## Sr2YO3F (P4/nmm), (001) surface, from the bulk band edges
ML-HSE06 hybrid DFT results
IP: 5.15 eV

## Cs3Pr3Ge2O2F16 (Pmm2), (010) surface plane, from the bulk band edges
ML-r²SCAN+rVV10 results
remark: 4f levels left out
IP: 6.22 eV

## TlSe5 (Pmc21), (010) surface plane, from the bulk band edges
ML-HSE06 hybrid DFT results
IP: 5.31 eV

## MgCd3S4 (I-42m), (001) surface, from the bulk band edges
ML-r²SCAN+rVV10 results
IP: 6.06 eV